| Crystal | Space group | Functional | Birefringence at a wavelength of 589 nm |
|---|---|---|---|
| Na$_2$BaO$_2$ | P$\bar{3}$m1 | ML-r²SCAN+rVV10 shifted to the HSE06 gap | 0.0203 |
| Zn$_2$O(CN$_2$) | P3m1 | ML-r²SCAN+rVV10 shifted to the HSE06 gap | 0.34 |
| C$_{14}$H$_{12}$BClN$_2$O$_2$ | C2/m | ML-r²SCAN+rVV10 shifted to the HSE06 gap | 0.53 |
| GaAsO$_3$ | R3m | ML-r²SCAN shifted to the HSE06 gap | 0.041 |